Values estimated by a neural network for known or invented materials:

ML-DFT-r2SCAN run on Nb6GaSb (space group Pm-3, No. 200) finished: reflectivity (650 nm) = 57.8 %
ML-DFT-r2SCAN run on LaPd2AlP (space group P4/nmm, No. 129) finished: reflectivity (650 nm) = 45.0 %